Learned estimates of DFT results for known or invented materials (not simulated directly).

We ran ML-r2SCAN+rVV10 on In(101) on Pt2Si(112) (remark: this method failed a lab check) and found that its work of separation is 2.07 J/m^2.
When Ta(110) on B-ended YB2(0001) is calculated with ML-r2SCAN+rVV10 (remark: this method failed a lab check), the work of separation is 6.57 J/m^2.
We ran ML-r2SCAN+rVV10 on TiN(001) on HfGeO4(001) (remark: this method failed a lab check) and found that its work of separation is 1.15 J/m^2.
We ran ML-r2SCAN+rVV10 on Ga(010) on Ta-ended Ta2N(0001) (remark: this method failed a lab check) and found that its work of separation is 3.89 J/m^2.
When Pb(001) on Li3PO4(010) is calculated with ML-r2SCAN+rVV10 (remark: this method failed a lab check), the work of separation is 0.30 J/m^2.
We ran ML-r2SCAN+rVV10 on Cu(001) on β-silicon nitride-structured Si3N4(0001) (remark: this method failed a lab check) and found that its work of separation is 1.80 J/m^2.
When W(110) on Mo2N(001) is calculated with ML-r2SCAN+rVV10 (remark: this method failed a lab check), the work of separation is 4.53 J/m^2.
When Cr(110) on V2O5(001) is calculated with ML-r2SCAN+rVV10 (remark: this method failed a lab check), the work of separation is 2.62 J/m^2.
When Ba(110) on RuB2(110) is calculated with ML-r2SCAN+rVV10 (remark: this method failed a lab check), the work of separation is 2.40 J/m^2.
We ran ML-r2SCAN+rVV10 on CuPd(110) on TiO2-ended BaTiO3(001) (remark: this method failed a lab check) and found that its work of separation is 1.48 J/m^2.
When AgMg(110) on Zr-ended CaZrO3(010) is calculated with ML-r2SCAN+rVV10 (remark: this method failed a lab check), the work of separation is 1.12 J/m^2.
We ran ML-r2SCAN+rVV10 on Sr(111) on NiSi(210) (MnP structure) (remark: this method failed a lab check) and found that its work of separation is 2.27 J/m^2.
We ran ML-r2SCAN+rVV10 on Rh(001) on Si-ended RuSi(111) (remark: this method failed a lab check) and found that its work of separation is 4.49 J/m^2.
When In(101) on BaO(110) is calculated with ML-r2SCAN+rVV10 (remark: this method failed a lab check), the work of separation is 1.11 J/m^2.
We ran ML-r2SCAN+rVV10 on Ni(111) on B-ended TiB2(0001) (aluminium diboride structure) (remark: this method failed a lab check) and found that its work of separation is 5.13 J/m^2.
We ran ML-r2SCAN+rVV10 on Ni(111) on ScB2(10−11) (remark: this method failed a lab check) and found that its work of separation is 3.90 J/m^2.
When Cu(001) on ThO2(110) is calculated with ML-r2SCAN+rVV10 (remark: this method failed a lab check), the work of separation is 1.06 J/m^2.
We ran ML-r2SCAN+rVV10 on In(101) on N-ended Ti3AlN(111) (remark: this method failed a lab check) and found that its work of separation is 1.68 J/m^2.
We ran ML-r2SCAN+rVV10 on TiN(001) on NbC(001) (rock salt structure) (remark: this method failed a lab check) and found that its work of separation is 1.32 J/m^2.
We ran ML-r2SCAN+rVV10 on Ca(111) on YSi(111) (remark: this method failed a lab check) and found that its work of separation is 1.48 J/m^2.
We ran ML-r2SCAN+rVV10 on Sr(111) on TiO2-ended BaTiO3(001) (cubic perovskite structure) (remark: this method failed a lab check) and found that its work of separation is 2.21 J/m^2.
We ran ML-r2SCAN+rVV10 on Cu(111) on NiGe(111) (remark: this method failed a lab check) and found that its work of separation is 2.73 J/m^2.
We ran ML-r2SCAN+rVV10 on NiAl(110) on HfGeO4(112) (remark: this method failed a lab check) and found that its work of separation is 1.82 J/m^2.
We ran ML-r2SCAN+rVV10 on Ir(001) on Mo2N(001) (anti-anatase structure) (remark: this method failed a lab check) and found that its work of separation is 4.72 J/m^2.
When Ir(001) on N-ended Ta2N(−12−11) is calculated with ML-r2SCAN+rVV10 (remark: this method failed a lab check), the work of separation is 4.91 J/m^2.
We ran ML-r2SCAN+rVV10 on TiN(001) on MoB2(01−12) (remark: this method failed a lab check) and found that its work of separation is 2.34 J/m^2.
We ran ML-r2SCAN+rVV10 on Sn(100) on ZrC(110) (remark: this method failed a lab check) and found that its work of separation is 2.70 J/m^2.
When TiN(001) on V-ended VB2(0001) is calculated with ML-r2SCAN+rVV10 (remark: this method failed a lab check), the work of separation is 3.24 J/m^2.
When Co(0001) on W2C(101) is calculated with ML-r2SCAN+rVV10 (remark: this method failed a lab check), the work of separation is 4.16 J/m^2.
We ran ML-r2SCAN+rVV10 on Rh(001) on Sn-ended SrSnO3(010) (remark: this method failed a lab check) and found that its work of separation is 2.23 J/m^2.
We ran ML-r2SCAN+rVV10 on Mo(110) on MgTiO3(0001) (remark: this method failed a lab check) and found that its work of separation is 1.39 J/m^2.
When CoAl(110) on KBr(001) is calculated with ML-r2SCAN+rVV10 (remark: this method failed a lab check), the work of separation is 0.33 J/m^2.